Rough figures, taken from calculations and perturbed at random.

With exchange and correlation described by approximate r2SCAN, the lowest energy found relative to the nearest pair (charge -1, 4.22 Å apart) for Ti on the Hf site neighboring N on the O site in o-HfO2 (Pca21, no. 29) is 0.29 eV.
For the binding energy (positive if they attract) (between neutral defects) for N at an interstitial site neighboring substitutional N in diamond cubic Si, the approximate HSE06 value is 2.34 eV.
In the case of F migration by the vacancy mechanism in ZrSiO4 (I41/amd, zircon-type, on O's site, paired with a vacancy of O, charge +1) (remark: At the highest saddle the closed shell isn't the lowest electronic state), the top of the highest hop in which the guest moves from approximate HSE06 is 4.18 eV.
The approximate HSE06 prediction for the binding energy (positive if they attract) (between neutral defects) of Si on the In site neighboring Se on the P site in zinc-blende InP (F-43m, no. 216) is about -0.64 eV.
This section concerns vacancy-assisted diffusion of substitutional Ca on Ga sites in GaSb (F-43m, no. 216, zinc-blende, -4 charge state) (remark: The guest and the vacancy have formal charges of one sign, so they may repel, and be kept together only by the definition), whose migration barrier (in all three dimensions) in approximate HSE06 is 2.40 eV.
For the segregation energy from the bulk of the gallium dopant on germanium site 10 (surrounded by 8 Ti) in the film of an a-Ti0.50(Si,Ge)0.50-on-Si0.5Ge0.5 contact (sample 17), approximate r²SCAN (Ansatz, unrelaxed, k points: 4) yields 0.55 eV.
Our approximate r2SCAN estimate of the partition energy (inside AlN less inside GaN) for bismuth occupying the nitrogen site at the boundary between the AlN layer and the underlying GaN(0001) (2.85×10¹⁴ per cm²) is 2.06 eV.
The approximate HSE06 prediction for the binding energy (positive if they attract) (between neutral defects) of Ga on the Al site neighboring Ca on the Al site in wurtzite AlN (P63mc, no. 186) is about -0.35 eV.
We consider Mn on Ga's site next to Si on Ga's site in wurtzite GaN (P63mc), for which the approximate HSE06 binding energy (positive if they attract) (between neutral defects) is 1.9 eV.
What does approximate r2SCAN give for the migration barrier (within the (0 0 1) plane) of Co_i diffusion in LiTaO3 (R3c, no. 161, rhombohedral, +1 charge state, unpaired electrons: 2)? about 0.65 eV.
This section concerns the titanium(10-10)–1L tin disulfide interface (remark: the sheet didn't stay whole; this method failed a lab check: a barrier's change between two contacts, against spectra), whose hole barrier in approximate r²SCAN+rVV10 with HSE06 band edges is about 2.37 eV.
For a substitutional Sn impurity (Ge or Si site) at the Si0.5Ge0.5-on-Si(111) interface (0.65×10¹⁴ per cm²) (remark: the alloy is an ordered stand-in), approximate r2SCAN gives the segregation energy (from the interior of Si0.5Ge0.5) as -0.1 eV.
When Al on Si's site next to F on O's site in ZrSiO4 (I41/amd) is treated with approximate HSE06, the binding energy (positive if they attract) (Al_Si(0) + F_O(+1) → Al_Si–F_O(+1)) is about 0.84 eV.
With the approximate HSE06 functional, the binding energy (positive if they attract) (between neutral defects) for O on the As site neighboring an As antisite on the Ga site in ZB GaAs works out to 2.27 eV.
Here the lowest energy found relative to the nearest pair (charge 0, 4.47 Å apart) for Ca on Ga's site next to Si on Ga's site in β-Ga2O3 (C2/m) is given by approximate r2SCAN as 0.3 eV.
If approximate HSE06 with spin–orbit coupling is used for the junction between InxAl1−xP (x = 0.75) and AlxGa1−xAs (x = 0.375) (substrate: GaAs(001)), the resulting electron barrier from the first layer into the second is 0.03 eV.
The approximate r²SCAN+rVV10 with HSE06 band edges result for the electron barrier from the lower sheet into the upper of a SiH/tin diselenide van der Waals heterostructure (remark: unreliable, as it has next to no gap) is 2.4 eV.
In the approximate PBE0 description of the O vacancy neighboring Al on the Sc site in cubic Sc2O3 (remark: at or just beyond a band edge in HSE06), the transition level below conduction band (-1/-2) is -0.03 eV.
